Estimated by a model fitted to DFT

Calculations on C on O's site next to Zr on Sc's site in cubic Sc2O3 in Ia-3 with surrogate hybrid DFT (HSE06) yield a binding energy (> 0 is attractive) for E_F = E_v + E_g/2 of 0.09 eV.

Calculations on Hf-site In paired with O-site C in ordered Hf0.5Zr0.5O2 in Pc (an ordered alloy) with surrogate hybrid DFT (HSE06) yield a binding energy (> 0 is attractive) for C_O[6+] + In_Hf[−] → (C_O–In_Hf)[5+] of 1.65 eV.